Estimates from a network trained on simulations for known or invented materials (not first-principles results)

Ga4C3 in R-3m, No. 166
functional: ML-r2SCAN
electron band mass: 0.238 m_e

Ca2CrO2(BO3) in Pbam, No. 55
functional: ML-r2SCAN
electron band mass: 2.05 m_e

UCl3·6H2O in P2/c, No. 13
functional: ML-r2SCAN+rVV10
electron band mass: 0.52 m_e

Sc3WO6(BO3) in P63, No. 173
functional: ML-r2SCAN
electron band mass: 3.3 m_e

CsLaO2 in R-3m, No. 166
functional: ML-r2SCAN+rVV10
electron band mass: 0.58 m_e

K2TlMoBr6 in Fm-3m, No. 225
functional: ML-r2SCAN+U+rVV10
electron band mass: 1.08 m_e

InRhS3 in R3c, No. 161
functional: ML-r2SCAN+rVV10
electron band mass: 0.93 m_e

Rb2LiCu3F12 in R-3m, No. 166
functional: ML-r2SCAN
electron band mass: 6.3 m_e

Co3SeCl7 in P3m1
functional: ML-r2SCAN+U+rVV10
electron band mass: 3.8 m_e

SrCuAs in P63/mmc, No. 194
functional: ML-r2SCAN
electron band mass: 0.58 m_e

Na4Mg3Cu6SnTe28W12 in P-1, No. 2
functional: ML-r2SCAN
electron band mass: 1.34 m_e

C7H6N4As in P-1, No. 2
functional: ML-r2SCAN+rVV10
electron band mass: 4.3 m_e

BaSr2CdH8 in Pnma
functional: ML-r2SCAN
electron band mass: 0.85 m_e

PdP2F8 in C2/m
functional: ML-r2SCAN+rVV10
electron band mass: 6.1 m_e

Ga2GeS in Pna21
functional: ML-r2SCAN+rVV10
electron band mass: 0.118 m_e

KBa4B3N6 in Im-3m, No. 229
functional: ML-r2SCAN
electron band mass: 0.54 m_e